Machine-learning estimates, not calculations

1. anatase TiO2 [I41/amd], one Fe atom in an interstitial position and P substituting for Ti on neighbouring sites: surrogate HSE06 binding energy (positive if they attract) (Fermi level at mid-gap) 0.28 eV
2. c-BN, C_i interstitial next to a Co interstitial: ML-HSE06 complex binding energy with E_F at mid-gap 1.79 eV
3. diamond cubic Si [Fd-3m], C_i-Ni_i complex: ML-HSE06 pair binding energy at total charge +1 0.73 eV
4. InGaZnO4 [P2/m], scandium atom occupying a zinc site paired with silicon substituting for gallium, an ordered alloy: ML-estimated HSE06 binding energy (positive if they attract) (Fermi level at mid-gap) -0.19 eV
5. wurtzite AlN [P63mc], complex of Al substituting for N and a P atom occupying a N site: ML-HSE06 pair binding energy for a Fermi level at mid-gap 0.91 eV
6. 2H-MoS2 [P63/mmc], interstitial Cr beside In on the Mo site: estimated HSE06 binding energy (attraction positive) for In_Mo(-2) + Cr_i(+1) → In_Mo–Cr_i(-1) 1.31 eV
7. rock-salt MgO, Ni interstitial directly beside the P-on-Mg substitution: ML-estimated HSE06 binding energy associated with P_Mg(-2) + Ni_i(0) + e⁻ → P_Mg–Ni_i(-3) 2.25 eV
8. 4H-SiC, P_C-Mn_i pair: surrogate HSE06 binding energy of the +2 complex -0.33 eV
9. monoclinic HfO2, Cd on Hf's site next to W on Hf's site: estimated HSE06 binding energy (attraction positive) for Cd_Hf(-2) + W_Hf(+2) → Cd_Hf–W_Hf(0) 1.21 eV
10. wurtzite GaN, first-neighbour pair formed by Cl on the N sublattice and interstitial Li: surrogate HSE06 binding energy (positive if they attract) (between neutral defects) 0.22 eV
11. alpha-quartz SiO2 [P3221], F_O substitution paired with Y substituting for Si: surrogate HSE06 binding energy with the Fermi level at the valence band's top 0.95 eV
12. bixbyite In2O3 [Ia-3], Be in place of one In atom next to Hf on the In site: ML-estimated HSE06 binding energy (positive if they attract) (Be_In(-1) + Hf_In(+1) → Be_In–Hf_In(0)) 0.52 eV
13. hexagonal La2O3, C_O-O_i complex: ML-estimated HSE06 neutral-state association energy 3.71 eV
14. zircon-type HfSiO4, La-on-Hf substitution immediately neighbouring a single As atom replacing Hf: estimated HSE06 binding energy (positive if they attract) (between neutral defects) 3.98 eV
15. β-Ga2O3 [C2/m], Mo_Ga-V_O complex: ML-predicted HSE06 reaction energy gain for Mo_Ga(+2) + v_O(+2) → Mo_Ga–v_O(+4) -1.22 eV
16. monoclinic ZrO2, Nb substituting for Zr directly beside the S-on-O substitution: estimated HSE06 binding energy (positive if they attract) (Nb_Zr(+1) + S_O(0) → Nb_Zr–S_O(+1)) 0.21 eV
17. beta-Si3N4, complex of Ta in place of one Si atom and Y on the Si site: ML-estimated HSE06 binding energy (positive if they attract) (Fermi level at mid-gap) 0.76 eV
18. diamond, Si_C substitutional defect in the first coordination shell of a single Cu interstitial: surrogate HSE06 binding energy, neutral complex from neutral partners 0.18 eV
19. Hf0.5Zr0.5O2 in hafnia's polar orthorhombic form, with Hf and Zr in alternate (001) planes, single Be interstitial adjacent to La at a site normally held by Hf: ML-HSE06 neutral-state association energy 3.56 eV
20. zinc-blende GaAs [F-43m], complex of Br on the As site and substitutional F on the As sublattice: ML-predicted HSE06 binding energy for E_F pinned at the valence band's top -0.7 eV
21. sinoite (Si2N2O), 1NN complex of the Ta_Si substitutional defect with B occupying one Si site: ML-estimated HSE06 neutral complex dissociation energy 4.39 eV
22. wurtzite ZnO, complex of magnesium substituting for zinc and molybdenum in place of one zinc atom: ML-predicted HSE06 binding energy when E_F lies at the conduction band's bottom 0.01 eV
23. tetragonal rutile SnO2, F_O substitution paired with a Re_Sn substitution: ML-predicted HSE06 binding energy in the neutral charge state -0.41 eV
24. rutile GeO2, Ga on Ge's site next to K on Ge's site: ML-estimated HSE06 equilibrium binding energy at mid-gap -0.35 eV